Machine-learning estimates (not calculations)

POF (space group Pnma, no. 62), (001) face / ML-r²SCAN+rVV10 / predicted gap at face: 4.29 eV